Task: estimate the ML-r2SCAN result for Ta<sub>4</sub>Ni<sub>3</sub> (P6/mmm, no. 191).
Answer: largest site-resolved magnetic moment 0.244 μB

Task: estimate the ML-r2SCAN+U result for Y<sub>24</sub>Cu<sub>7</sub>PO<sub>48</sub> (P-3, no. 147).
Answer: largest site-resolved magnetic moment 0.66 μB